Machine-learning estimates, not calculations

| crystal | functional | remark | result |
|---|---|---|---|
| P63/mmc Ru(10-11) on P6/mmm NbAu2(10-11) | ML-estimated r2SCAN+rVV10 | - | work of separation (WoS) 4.58 J/m^2 |
| cubic CaSe (100)/tetragonal AlGaAs2 (112) [zincblende (110)] junction | ML-estimated r2SCAN+rVV10 | - | work of separation (WoS) 0.55 J/m^2 |
| rhombohedral Ni3Se2 (11-20)/cubic GaSb (110) junction | ML-estimated r2SCAN+rVV10 | this method failed a lab check: work of separation | work of separation (WoS) 1.9 J/m^2 |
| monoclinic TiO (201)/face-centered cubic Pt (100) junction | ML-estimated r2SCAN+rVV10 | - | work of separation (WoS) 4.44 J/m^2 |
| cubic HfW2 (100)/orthorhombic PdSi (011) junction | ML-estimated r2SCAN+rVV10 | - | work of separation (WoS) 4.38 J/m^2 |
| cubic ScAl3 (100)/hexagonal KSnAs (10-10) junction | ML-estimated r2SCAN+rVV10 | this method failed a lab check: work of separation | work of separation (WoS) 1.09 J/m^2 |
| cubic Cu3NbS4 (110)/tetragonal InGaP2 (112) [zincblende (110)] junction | ML-estimated r2SCAN+rVV10 | - | work of separation (WoS) 0.89 J/m^2 |
| P-3m1 Sm2O2Se(01-11) on P63mc BeO(11-20) | ML-estimated r2SCAN+rVV10 | - | work of separation (WoS) 0.82 J/m^2 |
| Re (0001)/anti-CdI2-structured Ta2C (01−12) | ML-estimated r2SCAN+rVV10 | this method has passed no lab check, and failed one on pairs that react | interfacial cleavage energy 4.36 J/m^2 |
| Ce (111)/VSi-terminated A15-structured V3Si (001) | ML-estimated r2SCAN+rVV10 | this method has passed no lab check, and failed one on pairs that react | interfacial cleavage energy 3.2 J/m^2 |
| tetragonal SrCu2O2 (100)/tetragonal Bi2O2Se (112) junction | ML-estimated r2SCAN+rVV10 | - | work of separation (WoS) 0.96 J/m^2 |
| orthorhombic Pd3Te2 (021)/orthorhombic Cr3C2 (001) junction | ML-estimated r2SCAN+rVV10 | - | work of separation (WoS) 2.93 J/m^2 |
| cubic Nb3Sn (100)/monoclinic La2Si2O7 (011) junction | ML-estimated r2SCAN+rVV10 | this method failed a lab check: work of separation | work of separation (WoS) 1.5 J/m^2 |
| Cu (111)/Mo-terminated rhombohedral MoB2-structured MoB2 (0001) | ML-estimated r2SCAN+rVV10 | this method has passed no lab check, and failed one on pairs that react | interfacial cleavage energy 3.97 J/m^2 |
| cubic Pd13Te3 (100)/cubic BaO (100) junction | ML-estimated r2SCAN+rVV10 | this method failed a lab check: work of separation | work of separation (WoS) 1.09 J/m^2 |
| rhombohedral InF3 (10-14)/rhombohedral RbSmSe2 (10-14) junction | ML-estimated r2SCAN+rVV10 | - | work of separation (WoS) 1.08 J/m^2 |
| C2/m CuAl(11-2) on P6/mmm TaB2(10-11) | ML-estimated r2SCAN+rVV10 | - | work of separation (WoS) 2.65 J/m^2 |
| hexagonal K3As (0001)/hexagonal ZnO (11-20) junction | ML-estimated r2SCAN+rVV10 | - | work of separation (WoS) 0.75 J/m^2 |
| orthorhombic Mo2C (010)/hexagonal SrPd5 (0001) junction | ML-estimated r2SCAN+rVV10 | - | work of separation (WoS) 4.17 J/m^2 |
| Fd-3m TiW(111) [bcc (111)] on Cmc21 Bi2SiO5(100) | ML-estimated r2SCAN+rVV10 | this method failed a lab check: work of separation | work of separation (WoS) 4.94 J/m^2 |
| tetragonal Ta2Ni (211)/cubic CdTe (110) junction | ML-estimated r2SCAN+rVV10 | this method failed a lab check: work of separation | work of separation (WoS) 1.97 J/m^2 |
| cubic perovskite RbCaF3 (110)/rhombohedral B6As (10-11) junction | ML-estimated r2SCAN+rVV10 | - | work of separation (WoS) 1.32 J/m^2 |
| L12 VRh3 (110)/orthorhombic MgSiN2 (010) junction | ML-estimated r2SCAN+rVV10 | this method failed a lab check: work of separation | work of separation (WoS) 2.52 J/m^2 |
| rhombohedral MoS2 (0001)/rhombohedral RbSmSe2 (0001) junction | ML-estimated r2SCAN+rVV10 | - | work of separation (WoS) 0.3 J/m^2 |
| Fm-3m Fe3Si(111) on C2/m TaSb2(001) | ML-estimated r2SCAN+rVV10 | - | work of separation (WoS) 3.88 J/m^2 |
| Im-3m Na(100) on P63/mmc BaAgP(10-10) | ML-estimated r2SCAN+rVV10 | this method failed a lab check: work of separation | work of separation (WoS) 0.64 J/m^2 |
| Td-TaIrTe4 (001)/WC-type ZrTe (11-20) junction | ML-estimated r2SCAN+rVV10 | - | work of separation (WoS) 0.9 J/m^2 |
| P4/mmm NbIr(100) on P-3m1 Ta2C(0001) | ML-estimated r2SCAN+rVV10 | - | work of separation (WoS) 5.99 J/m^2 |
| body-centered cubic V (110)/α-Ga (001) junction | ML-estimated r2SCAN+rVV10 | - | work of separation (WoS) 3.51 J/m^2 |
| tetragonal MoSi2 (001)/hexagonal NbSi2 (10-10) junction | ML-estimated r2SCAN+rVV10 | - | work of separation (WoS) 3.17 J/m^2 |
| α-Tl (10-11)/ilmenite-type CaSnO3 (10-14) junction | ML-estimated r2SCAN+rVV10 | this method failed a lab check: work of separation | work of separation (WoS) 0.61 J/m^2 |
| cubic ZrRh3 (110)/body-centered cubic Ra (100) junction | ML-estimated r2SCAN+rVV10 | - | work of separation (WoS) 2.43 J/m^2 |